Machine-learning estimates, not calculations

CuZn(110)/S-terminated Ti2SC(0001) | ML-r²SCAN+rVV10 (remark: this method has passed no lab check, and failed one on pairs that react) | separation work: 1.4 J m-2
Ni3Se2(01-12) (R32) with a Co2Si(100) (Pnma) overlayer | ML-r²SCAN+rVV10 | ideal work of separation (W_sep): 2.4 J m-2
Pt(001)/TaN-terminated Ta2N(11−21) | ML-r²SCAN+rVV10 (remark: this method has passed no lab check, and failed one on pairs that react) | separation work: 5.4 J m-2
BaZnOS(010) (Cmcm) with a PdHg(101) (P4/mmm) overlayer | ML-r²SCAN+rVV10 (remark: this method failed a lab check: work of separation) | ideal work of separation (W_sep): 0.7 J m-2
CsPbBr3(110) (Pm-3m) with a RhSi(110) (P2_13) overlayer | ML-r²SCAN+rVV10 (remark: this method failed a lab check: work of separation) | ideal work of separation (W_sep): 0.5 J m-2
AlInN2(100) (Pmc2_1) [wurtzite (11-20)] with a K2PtS2(011) (Immm) overlayer | ML-r²SCAN+rVV10 | ideal work of separation (W_sep): 0.7 J m-2
ZnPtF6(01-12) (R-3) with a Pd2Si(11-21) (P-62m) overlayer | ML-r²SCAN+rVV10 (remark: this method failed a lab check: work of separation) | ideal work of separation (W_sep): 1.1 J m-2
MoP2(111) (Cmc2_1) with a Ta2B(101) (I4/mcm) overlayer | ML-r²SCAN+rVV10 | ideal work of separation (W_sep): 4.1 J m-2
Cu3Sn(021) (Pmmn) with a ThGe(100) (Fm-3m) overlayer | ML-r²SCAN+rVV10 | ideal work of separation (W_sep): 2.1 J m-2
HoS(100) (Fm-3m) with a Mo(100) (Im-3m) overlayer | ML-r²SCAN+rVV10 | ideal work of separation (W_sep): 2.4 J m-2
I-42d CuBS2(101) on I-43d Bi4Si3O12(110) | ML-r²SCAN+rVV10 | ideal work of separation (W_sep): 0.9 J m-2
Ce(001)/Sr-terminated SrVO3(001) | ML-r²SCAN+rVV10 (remark: this method has passed no lab check, and failed one on pairs that react) | separation work: 1.7 J m-2
NiAs(10-11) (P6_3/mmc) with a MnAl(001) (P4/mmm) overlayer | ML-r²SCAN+rVV10 | ideal work of separation (W_sep): 3.3 J m-2
CoCr2O4(110) (Fd-3m) with an Ir(100) (Fm-3m) overlayer | ML-r²SCAN+rVV10 (remark: this method failed a lab check: work of separation) | ideal work of separation (W_sep): 2.1 J m-2
WO3(001) (P4/nmm) with a NbAs(001) (I4_1md) overlayer | ML-r²SCAN+rVV10 (remark: this method failed a lab check: work of separation) | ideal work of separation (W_sep): 2.1 J m-2
MoGe2(101) (Pnma) with a RhSi(100) (P2_13) overlayer | ML-r²SCAN+rVV10 | ideal work of separation (W_sep): 2.7 J m-2
SrCu2O2(100) (I4_1/amd) with a Ge4As2Te7(0001) (R-3m) overlayer | ML-r²SCAN+rVV10 | ideal work of separation (W_sep): 0.7 J m-2
MoO2(001) (P4_2/mnm) with a Co2Si(001) (Pnma) overlayer | ML-r²SCAN+rVV10 | ideal work of separation (W_sep): 2.4 J m-2
PdAs2(110) (Pa-3) with a ScPd3(100) (Pm-3m) overlayer | ML-r²SCAN+rVV10 | ideal work of separation (W_sep): 2.5 J m-2
MgSe2(110) (Pa-3) with a PtGe2(101) (Pnnm) overlayer | ML-r²SCAN+rVV10 (remark: this method failed a lab check: work of separation) | ideal work of separation (W_sep): 1 J m-2
YSi2(001) (I4_1/amd) with an As(0001) (R-3m) overlayer | ML-r²SCAN+rVV10 | ideal work of separation (W_sep): 0.6 J m-2
I4/mcm Mo2B(211) on Pm-3m BaZrO3(110) | ML-r²SCAN+rVV10 (remark: this method failed a lab check: work of separation) | ideal work of separation (W_sep): 1.8 J m-2
ZrIr3(110) (Pm-3m) with a ThIr5(10-10) (P6/mmm) overlayer | ML-r²SCAN+rVV10 | ideal work of separation (W_sep): 4.4 J m-2
CaGeN2(100) (I-42d) with a MoS2(0001) (P6_3/mmc) overlayer | ML-r²SCAN+rVV10 | ideal work of separation (W_sep): 0.8 J m-2